# Output of a DFT surrogate for known or invented materials (not simulated directly)

1. interface of β-Ga1.5In0.5O3 with β-Al0.25In0.5Ga1.25O3, pseudomorphic on β-Al0.5Ga1.5O3(001): an ML model of a dielectric-dependent hybrid + spin-orbit coupling (remark: this method failed a lab check) ΔEc (β-Al0.25In0.5Ga1.25O3 relative to β-In0.5Ga1.5O3) 0.15 eV